About these data: all values are estimated by a machine-learned model of the named method and are neither calculated nor measured. Some random noise has been added.

What does estimated HSE06 hybrid DFT give for the binding energy (neutral pair from neutral constituents, positive means attraction) of a barium–copper defect pair (Ba_Si–Cu_Si) in Si (silicon)? 2.0 eV.
With estimated HSE06 hybrid DFT, the total vacancy-dopant binding energy for the dopant-decorated vacancy BiNV in diamond-cubic Ge (Fd-3m) (remark: all defects neutral) is 3.40 eV.
The estimated r2SCAN meta-GGA value of the segregation energy (dopant energy at the best interface site minus that inside the semiconductor) for a single sulfur interstitial in the interfacial region of HfMo$_2$/SiGe(100) (remark: an idealized interface) is -3.8 eV.
For the binding energy of the complex for neutral pair from neutral constituents (positive means attraction) for a sodium interstitial defect adjacent to a bismuth-for-oxygen substitution in monoclinic HfO2 (P2_1/c, No. 14), the estimated HSE06 hybrid DFT value is 3.0 eV.
In the case of Li on Ge's site next to O on Si's site in zinc-blende SiGe (F-43m, an ordered alloy), the binding energy (positive if they attract) (between neutral defects) from estimated HSE06 hybrid DFT is 3.4 eV.
Note that the estimated HSE06 hybrid DFT binding energy Eb for neutral pair from neutral constituents (positive if bound) for a defect pair of an interstitial manganese atom and an interstitial tantalum atom in zinc-blende SiGe (an ordered alloy) is 0.7 eV.
As for the Cl–Zn complex (Clᵢ–Zn_Si) in diamond cubic Si (Fd3̄m, cubic), the association energy (neutral pair from neutral constituents, positive if bound) with estimated HSE06 hybrid DFT comes out at 1.13 eV.
The estimated HSE06 hybrid DFT data give the binding energy E_b (neutral pair from neutral constituents, isolated defects minus complex) for Y on Si's site next to interstitial C in zinc-blende SiGe (F-43m, an ordered alloy) as about 1.9 eV.
Next is C_N–Br_N in wurtzite GaN, where estimated HSE06 hybrid DFT puts the complex binding energy (positive = bound) for neutral pair from neutral constituents at 3.64 eV.
For the Li-Mo pair (Li_i–Mo_W) in 2H-WSe2, the Eb for neutral defects (energy released on pairing) expected from estimated HSE06 hybrid DFT is about 1.5 eV.
Within the estimated HSE06 hybrid DFT approximation, the binding energy (positive if they attract) (between neutral defects) for the V_O-Hfᵢ complex in orthorhombic hafnium(IV) oxide (#29) takes the value 0.3 eV.
